compound  method  remark  static relative permittivity
amorphous Nb51Ni27Y22 oxide  ML-DFT (r2SCAN)  a learned potential made the glass  21
glassy Se-Si-Te (15 at.% Si and 10 at.% Te, balance Se)  ML-DFT (r2SCAN)  a learned potential made the glass  9
glassy Nb-N (23 at.% N, balance Nb, 2.168 g/cm3)  ML-DFT (r2SCAN)  a learned potential made the glass  18
amorphous Ge23S53As24  ML-DFT (r2SCAN)  a learned potential made the glass  8
amorphous W38Zn36Ga15Ge11 oxide  ML-DFT (r2SCAN)  a learned potential made the glass  10
amorphous Hf68Y25Si7 oxynitride with 35% N  ML-DFT (r2SCAN)  a learned potential made the glass  21
amorphous Si59Y41 oxynitride with 53% N  ML-DFT (r2SCAN)  a learned potential made the glass  13
amorphous Ni54Hf46 oxide  ML-DFT (r2SCAN)  a learned potential made the glass  17
glassy tantalum aluminum lutetium oxide (Al/(Ta+Al+Lu) = 0.35, Lu/(Ta+Al+Lu) = 0.28)  ML-DFT (r2SCAN)  a learned potential made the glass  14
glassy tin silicon hafnium oxide (Sn0.42Si0.36Hf0.22O2)  ML-DFT (r2SCAN)  a learned potential made the glass  11
amorphous Si39Se26Te35  ML-DFT (r2SCAN)  a learned potential made the glass  9
glassy silicon aluminum lanthanum oxide (Al/(Si+Al+La) = 0.24, La/(Si+Al+La) = 0.12)  ML-DFT (r2SCAN)  a learned potential made the glass  6.7
amorphous Ge19C17S45Se19  ML-DFT (r2SCAN)  a learned potential made the glass  5.9
glassy Sb-S-Te (36 at.% S and 26 at.% Te, balance Sb)  ML-DFT (r2SCAN)  a learned potential made the glass  33
amorphous zirconium hafnium lanthanum oxynitride (Zr0.38Hf0.37La0.25O1.582N0.195)  ML-DFT (r2SCAN)  a learned potential made the glass  23
glassy SiYAlON (20.7 at.% Si, 11.9 at.% Y, 7.2 at.% Al, 41 at.% O and 19.3 at.% N)  ML-DFT (r2SCAN)  a learned potential made the glass  11
glassy silicon magnesium hafnium oxide (Mg/(Si+Mg+Hf) = 0.29, Hf/(Si+Mg+Hf) = 0.06)  ML-DFT (r2SCAN)  a learned potential made the glass  6.2
glassy indium magnesium oxide (In0.96Mg0.04O1.48)  ML-DFT (r2SCAN)  a learned potential made the glass  16
glassy B0.389C0.311N0.3:H (10 at.% H, 2.986 g/cm3)  ML-DFT (r2SCAN)  a learned potential made the glass  9
glassy lanthanum hafnium oxide (La0.87Hf0.13O1.565)  ML-DFT (r2SCAN)  a learned potential made the glass  26
amorphous Zn66As14Si11In9 oxide  ML-DFT (r2SCAN)  a learned potential made the glass  11
glassy tin zinc gallium titanium oxide (Sn0.81Zn0.1Ga0.05Ti0.04O1.875)  ML-DFT (r2SCAN)  a learned potential made the glass  15
glassy SiCaON (30.9 at.% Si, 9.2 at.% Ca, 37.7 at.% O and 22.2 at.% N)  ML-DFT (r2SCAN)  a learned potential made the glass  8
glassy zirconium barium aluminum oxide (Ba/(Zr+Ba+Al) = 0.25, Al/(Zr+Ba+Al) = 0.08)  ML-DFT (r2SCAN)  a learned potential made the glass  19